amorphous Al58Ge23Y19 oxynitride with 21% N by ML-r2SCAN meta-GGA (remark: a learned potential made the glass) → formation energy per atom -2.60 eV per atom